Estimates for ideal, clean interfaces

Compound, Theory, Work of separation per unit area [J/m²]
P-62m TaN(10-11) on Pm-3m MgAu(111), surrogate r2SCAN+rVV10, 2.2
hexagonal Co(10-11) grown on TiB2(10-11), surrogate r2SCAN+rVV10, 4.2